Predictions of a model fitted to DFT (not simulated directly).

- CdHg<sub>2</sub>O<sub>3</sub> [Cc, monoclinic]: ML-DFT (r2SCAN) highest figure of merit for piezoelectric energy harvesting 2.89 GPa
- AgVOF<sub>4</sub> [P2<sub>1</sub>/c, monoclinic]: ML-r2SCAN + spin-orbit coupling linear-in-k valence-band spin-splitting parameter 0.0000 eV Å